Approximate values from a learned model for possibly hypothetical materials (not calculations)

ML-r2SCAN and r2SCAN+rVV10 predicts that Ba9Sr3Te4Se8 (P-3m1, trigonal) has an ε_inf of 5.03.

ML-DFT-HSE06 gives calcium beryllium antimonide (Ca2BeSb2) (I-42d, tetragonal) an ε_inf of 10.2.

ML-DFT-r2SCAN predicts that Zn9B2Te3As2O23 (Pbca, orthorhombic) has an ε_inf of 3.76.

ML-r2SCAN+rVV10 and HSE06 gives cesium sodium gallium telluride (CsNa2Ga9Te12) (P2/m, monoclinic) an ε_inf of 7.23.

ML-DFT-HSE06 gives Mg3SrO4 (R-3m) an ε_inf of 3.19.

ML-DFT-HSE06 predicts that calcium thorium hydride (Ca2ThH8) (Immm, orthorhombic) has an ε_inf of 5.17.

ML-DFT-HSE06 predicts that ScNb3(PO4)6 (R3, rhombohedral) has an ε_inf of 3.06.

ML-DFT-r2SCAN predicts that strontium tin arsenide (Sr2SnAs2) (P21/c, monoclinic) has an ε∞ (r2SCAN) of 10.7.